Calculated results with some random noise added

When the -2 state of Ti on Y moving with a neighbouring V_Y in Y2O3 (bixbyite) is calculated with approximate r2SCAN, the kinetic barrier to long-range diffusion (in all three dimensions) is 2.67 eV.
We ran approximate HSE06 on substitutional S on the O sublattice diffusing with a O vacancy carrying total charge +2 in rutile SnO2 and found that its migration barrier (along [0 0 1]) is 2.48 eV.
We ran approximate r2SCAN on mobile interstitial Ca carrying total charge +2 in ZrO2 in P21/c (monoclinic) and found that its diffusion barrier (within the (-1 0 2) plane) is 2.31 eV.